Calculated results with some random noise added

crystal & symmetry & case & functional & remark & result \\
\hline
cubic gallium antimonide (GaSb) & F-43m & diffusion of interstitial Br, zinc-blende, singly negative & approximate DFT (r2SCAN) & In r2SCAN, at the highest saddle, a mostly filled level lies 0.26 eV above the host's conduction edge, so with that method's gap the defect may not hold this charge there & E_mig for 3D diffusion 0.78 eV \\
cubic indium phosphide (InP) & F-43m & diffusion of interstitial Li, zinc-blende, singly positive & approximate hybrid DFT (HSE06) & - & E_mig for 3D diffusion 0.34 eV \\
cubic magnesium oxide (MgO) & Fm-3m & Cl–vacancy pair moving on the O sublattice, rock-salt, triply positive & approximate DFT (r2SCAN) & - & E_mig for 3D diffusion 1.85 eV \\
rhombohedral lithium tantalate (LiTaO3) & R3c & diffusion of interstitial N, rhombohedral, triply positive & approximate DFT (r2SCAN) & - & barrier to migration along the (0 0 1) plane 1.23 eV \\